Properties predicted by machine learning for known or invented materials (not first-principles results)

When Mg in Ni at 400 K is calculated with ML-DFT-r2SCAN, the Gibbs energy of GB segregation is -0.61 eV.
We ran ML-DFT-r2SCAN on Ga dissolved in Pt at 450 K and found that its Gibbs energy of GB segregation is -0.12 eV.